Surrogate-model predictions for materials that may not exist

ML-r2SCAN predicts that a neutral missing Sr atom in BaSr2La3O9 (No. 2) (strontium chemical potential at its upper limit) has a formation energy of 7.4 eV.

ML-r2SCAN+rVV10 gives a neutral O vacancy in Te3SO8 (P-1) (O-rich) a formation energy of 2.5 eV.

ML-r2SCAN gives a neutral W vacancy in BPd6Pt5W (Pmm2) (W-rich) a formation energy of 1.4 eV.

ML-r2SCAN predicts that a neutral Ge vacancy in DyCu2Ge2 (I4/mmm) (Ge-rich) has a formation energy of 2.0 eV.

ML-r2SCAN predicts that a neutral V vacancy in Pt3V2S8 (Pbam) (V-rich) has a formation energy of 5.6 eV.

ML-r2SCAN gives a neutral missing Cu atom in Cu7Ga (No. 47) (copper chemical potential at its upper limit) a formation energy of 0.8 eV.

ML-r2SCAN predicts that a neutral missing N atom in Ba3SbN (No. 194) (nitrogen chemical potential at its upper limit) has a formation energy of 2.8 eV.

ML-r2SCAN predicts that a neutral missing O atom in Ba2WO2N2 (No. 62) (oxygen chemical potential at its upper limit) has a formation energy of 5.5 eV.

ML-r2SCAN predicts that a neutral Al vacancy in FeNi2Al4 (R-3m) (Al-rich) has a formation energy of 2.8 eV.

ML-r2SCAN predicts that a neutral missing O atom in MgGaBO4 (No. 62) (oxygen chemical potential at its upper limit) has a formation energy of 5.9 eV.

ML-r2SCAN predicts that a neutral missing Sc atom in Sc3MnFe8 (No. 160) (scandium chemical potential at its upper limit) has a formation energy of 3.3 eV.

ML-r2SCAN gives a neutral missing Tl atom in AuTlCr4Se8 (No. 216) (thallium chemical potential at its upper limit) a formation energy of 1.3 eV.

ML-r2SCAN+rVV10 gives a neutral missing H atom in calcium hydride iodide (CaHI) (No. 129) (hydrogen chemical potential at its upper limit) a formation energy of 1.7 eV.

ML-r2SCAN gives a neutral O vacancy in SiNbO4 (P-1) (O-rich) a formation energy of 5.5 eV.

ML-r2SCAN predicts that a neutral missing Co atom in ScCo2Pt (No. 139) (cobalt chemical potential at its upper limit) has a formation energy of 0.8 eV.

ML-r2SCAN gives a neutral N vacancy in Li13MgLaZr6N14 (P3) (N-rich) a formation energy of 4.2 eV.

ML-r2SCAN predicts that a neutral missing La atom in Th3P4-type La3Se4 (lanthanum chemical potential at its upper limit) has a formation energy of 1.6 eV.

ML-r2SCAN gives a neutral missing N atom in Cd7InN2 (No. 123) (nitrogen chemical potential at its upper limit) a formation energy of 0.1 eV.

ML-r2SCAN gives a neutral Na vacancy in NaMn(CN)3 (R-3) (Na-rich) a formation energy of 2.4 eV.

ML-r2SCAN+rVV10 gives a neutral missing Zr atom in CaLa2ZrSe6 (No. 14) (zirconium chemical potential at its upper limit) a formation energy of 7.6 eV.

ML-r2SCAN predicts that a neutral N vacancy in BaNiN (P42/mmc) (N-rich) has a formation energy of 3.2 eV.

ML-r2SCAN predicts that a neutral missing K atom in KYP2S6 (No. 2) (potassium chemical potential at its upper limit) has a formation energy of 4.6 eV.

ML-r2SCAN+U gives a neutral missing O atom in MnFe(PO4)2 (No. 1) (oxygen chemical potential at its upper limit) a formation energy of 2.6 eV.

ML-r2SCAN predicts that a neutral missing Si atom in NiPdSi (No. 189) (silicon chemical potential at its upper limit) has a formation energy of 2.2 eV.

ML-r2SCAN gives a neutral missing Rh atom in Mg2CrRh5B2 (No. 127) (rhodium chemical potential at its upper limit) a formation energy of 2.3 eV.

ML-r2SCAN gives a neutral missing Rh atom in Rh6AuGa5 (No. 65) (rhodium chemical potential at its upper limit) a formation energy of 1.0 eV.

ML-r2SCAN predicts that a neutral missing O atom in Sr3Ru4O12 (No. 139) (oxygen chemical potential at its upper limit) has a formation energy of 2.6 eV.

ML-r2SCAN+rVV10 predicts that a neutral missing S atom in Na3Bi2InS6 (No. 12) (sulfur chemical potential at its upper limit) has a formation energy of 2.6 eV.

ML-r2SCAN gives a neutral missing O atom in Sr3Ta5O15 (No. 127) (oxygen chemical potential at its upper limit) a formation energy of 6.2 eV.

ML-r2SCAN predicts that a neutral missing Pd atom in Ta2PdPt3 (No. 12) (palladium chemical potential at its upper limit) has a formation energy of 2.0 eV.

ML-r2SCAN predicts that a neutral missing Mn atom in Sr3Mn7Ge10 (No. 116) (manganese chemical potential at its upper limit) has a formation energy of 0.8 eV.

ML-r2SCAN predicts that a neutral missing Nb atom in Nb3ZrS6 (No. 182) (niobium chemical potential at its upper limit) has a formation energy of 4.3 eV.